Estimates, from a fitted model

Table. ML-estimated melting point [kelvins].
Pr4CdCu = 909
lithium rhodanide = 554
Tl3Te4As = 609
NaSb2 = 727
Gd3Ba2Si = 1286
CaTe3I14 = 546
Lu26Ru8Au9 [P4/mbm] = 1518
Tm0.96Te0.98S0.02 = 2058
Zn3Mg2Rb2F12 = 1142
CdF6Sn2 = 666
Y2Si17 = 1204
CoCl2.4Br0.6 = 517
europium(III) bromide = 879
PrRb3F6 = 1267
CePdSi = 1570
InNa5SiAs4 = 1106
InLiSbS = 1020
HfY = 1889
Sm4PtPb = 1470
V2Ga10Dy [No. 139] = 1163
Te5Tl2Eu2 = 1057
Ho3N2 = 2360
nickel metasilicate = 1771
Sn2LaCs4Br11 = 873
VScZn2O6 = 1492
NH9Sn3 [No. 86] = 332
Zr7O12 = 2420
Rb3MnCl5 = 819
FeSb = 1295
EuRb3Cl6 = 979
LaLiS2 = 1717